Estimated by a model fitted to DFT

When a nearest-neighbor pair of interstitial Co and W replacing a Hf atom in monoclinic HfO2 is calculated with estimated HSE06, the defect-pair binding energy for W_Hf(-1) + Co_i(0) → W_Hf–Co_i(-1) is 0.82 eV. We ran ML-predicted HSE06 on an interstitial Co atom and one Cd atom in place of a host Zr atom side by side in m-ZrO2 and found that its binding energy (positive if they attract) (Cd_Zr(-2) + Co_i(+2) → Cd_Zr–Co_i(0)) is 1.43 eV. We ran ML-predicted HSE06 on one Ta atom in place of a host Si atom and a single O interstitial side by side in silicon and found that its pair binding energy (Ta_Si(+1) + O_i(0) → Ta_Si–O_i(+1)) is 0.4 eV. When a nearest-neighbor pair of titanium replacing a gallium atom and sodium at a gallium site in beta-Ga2O3 (C2/m) is calculated with ML-estimated HSE06, the binding energy (positive if they attract) (Fermi level at the conduction band's bottom) is 0.53 eV. When a complex of a single K interstitial and an interstitial O atom at nearest-neighbour separation in 4H-SiC is calculated with ML-HSE06, the energy gain upon K_i(+1) + O_i(0) → K_i–O_i(+1) is 0.73 eV. When C at a N site paired with Nb on the Ga site in hexagonal GaN is calculated with ML-HSE06, the complex binding energy, C_N(-1) + Nb_Ga(+2) → C_N–Nb_Ga(+1) is 1.5 eV. When a complex of a Cd_B substitution and a V_B vacancy in h-BN (P63/mmc) is calculated with ML-estimated HSE06, the energy lowering upon pairing, Cd_B(-1) + v_B(-1) → Cd_B–v_B(-2) is 1.31 eV. We ran ML-estimated HSE06 on interstitial H next to interstitial Ni in MgO (Fm-3m) and found that its energy lowering upon pairing, H_i(+1) + Ni_i(0) → H_i–Ni_i(+1) is 0.82 eV. When Mo replacing a W atom paired with Mo at a W site in bulk 2H-WS2 is calculated with surrogate HSE06, the equilibrium binding energy at the valence band's top is -0.17 eV. We ran ML-estimated HSE06 on a vacancy on the indium site paired with a potassium interstitial in bixbyite In2O3 and found that its binding energy at E_F = the host's own trapped hole's level is -0.13 eV. When one H atom in an interstitial position paired with one Nb atom in place of a host Zn atom at nearest-neighbour distance in wurtzite ZnO (P63mc) is calculated with ML-predicted HSE06, the binding energy (positive if they attract) (Fermi level at the conduction band's bottom) is -0.33 eV. We ran ML-predicted HSE06 on a nearest-neighbor pair of a H atom at an interstitial site and P at a Ga site in ZB GaAs and found that its binding energy with pair and constituents neutral is 1.66 eV. We ran surrogate HSE06 on a single Zr vacancy directly beside a single W atom replacing Hf in HfZrO4 (Pc) (an ordered alloy) and found that its charge-neutral pair binding energy is 4.23 eV. We ran surrogate HSE06 on Ga occupying one C site as a nearest neighbour of a single Pd atom replacing C in diamond and found that its charge-conserving binding energy for Ga_C(-1) + Pd_C(0) → Ga_C–Pd_C(-1) is 0.99 eV. When Ga replacing an Y atom paired with Zn in place of one Y atom in bixbyite Y2O3 is calculated with estimated HSE06, the energy released by the reaction Ga_Y(0) + Zn_Y(+1) → Ga_Y–Zn_Y(+1) is 0.8 eV. When the nearest-neighbour pair of the Ta_Al substitutional defect and one Li atom in an interstitial position in wurtzite AlN (P63mc) is calculated with estimated HSE06, the complex binding energy, Ta_Al(-1) + Li_i(+1) → Ta_Al–Li_i(0) is 1.39 eV. When an As atom occupying a B site next to interstitial F in cubic BAs (F-43m) is calculated with estimated HSE06, the binding energy in the neutral charge state is 2.1 eV. We ran ML-HSE06 on the Ge vacancy beside substitutional As on the Ge sublattice in SiGe, ordered as zinc blende (the real alloy is random) and found that its binding energy (positive if they attract) (As_Ge(+1) + v_Ge(-3) → As_Ge–v_Ge(-2)) is 1.13 eV. We ran estimated HSE06 on a nearest-neighbor pair of a Si_W substitution and a Ni atom occupying a W site in 2H-WSe2 (P63/mmc) and found that its binding energy evaluated at the conduction band's bottom is -0.94 eV.